{"compound": "Rb2ScCu2Cl6", "space_group": "#12", "method": "ML-r2SCAN+rVV10", "formation enthalpy [eV/atom]": -1.75}
{"compound": "K7Co3Mo2F26", "space_group": "#66", "method": "ML-r2SCAN+U and HSE06", "ε∞": 2.21}
{"compound": "Ra2MgS3", "space_group": "#62", "method": "ML-r2SCAN and r2SCAN+rVV10", "ε∞": 4.53}
{"compound": "WCrAl", "space_group": "#156", "method": "ML-DFT-r2SCAN", "bulk elastic modulus [GPa]": 177}
{"compound": "GeO (germanium(II) oxide)", "space_group": "#19", "system": "lithium interstitial", "method": "an ML model of the study of a defect (r2SCAN, against HSE06's band edges)", "remark": "further charges may be stable", "defect formation energy at mid-gap under the most favorable growth conditions [eV]": 1.80}
{"compound": "amorphous Si56Al23La21 oxynitride with 31% N", "method": "ML-DFT-r2SCAN", "remark": "a learned potential made the glass", "ΔE_form [eV/atom]": -2.52}
{"compound": "diamond(111)/ScRh interface", "method": "ML-r2SCAN with HSE06 band edges", "remark": "this method failed a lab check", "electron injection barrier [eV]": 4.11}
{"compound": "Li4Ga3Ge3O12Cl", "space_group": "#218", "system": "at a temperature of 300 K", "method": "ML-DFT-r2SCAN", "isotopically pure κph [W/m·K]": 7.9}
{"compound": "amorphous B48Ge31Si21 oxide", "method": "ML-r2SCAN+rVV10", "remark": "a learned potential made the glass", "elastic modulus [GPa]": 36.9}
{"compound": "C44H26", "space_group": "P-1", "method": "ML-r2SCAN+rVV10", "estimated bandgap energy [eV]": 1.17}
{"compound": "Zn2Pd2Pt4S7", "space_group": "P4/mmm", "method": "ML-DFT-r2SCAN", "bulk elastic modulus [GPa]": 121}
{"compound": "B-type pentoxide-type Nb2O5(110) covered by Cu3Au(111)", "method": "ML-r2SCAN+rVV10 with HSE06 band edges", "electron injection barrier [eV]": 1.23}